Surrogate-model predictions

At the ML-estimated r2SCAN+rVV10 level, P-3m1 MgBe2N2(0001) on Cmcm InI(010) shows an interface separation energy of 0.3 J/m2.